# Surrogate-model predictions for known or invented materials (not first-principles results)

Within an ML model of a learned potential, amorphous As20Ga9Se8Te63 is found to have a density of 5.37 g cm⁻³. Within an ML model of a learned potential, amorphous As63Se27Te10 is found to have a density of 4.56 g cm⁻³. amorphous As10Ga8Ge82 was studied in an ML model of a learned potential, where its density equals 4.88 g cm⁻³. amorphous Ti0.47Si0.47Y0.06OxNy (N/(N+O) = 0.2) was studied in an ML model of a learned potential, where its density equals 3.43 g cm⁻³. amorphous Si0.82Sr0.18O1.82 was studied in an ML model of a learned potential, where its density equals 2.64 g cm⁻³. amorphous Ti0.4Si0.35Y0.25OxNy (N/(N+O) = 0.28) was studied in an ML model of a learned potential, where its density equals 4.06 g cm⁻³. Within an ML model of a learned potential, amorphous Si0.96Sr0.04OxNy (N/(N+O) = 0.27) is found to have a density of 2.59 g cm⁻³. Within an ML model of a learned potential, amorphous Si0.45Al0.44Sc0.06Sr0.05O1.7 is found to have a density of 2.66 g cm⁻³.